ML-DFT-r2SCAN gives monoclinic Sr3Li4Ca3Ga14Sn3 in C2/m, #12 an estimated band gap of 0.0 eV.